Machine-learning estimates, not calculations

estimated HSE06 gives a nearest-neighbor pair of an O interstitial and a S atom occupying an O site in hexagonal La2O3 a binding energy (positive if they attract) (S_O(0) + O_i(-2) → S_O–O_i(-2)) of 0.54 eV.

ML-estimated HSE06 gives a complex of substitutional fluorine on the oxygen sublattice and a rhenium atom occupying a zirconium site in monoclinic ZrO2 a complex binding energy with E_F at mid-gap of -0.43 eV.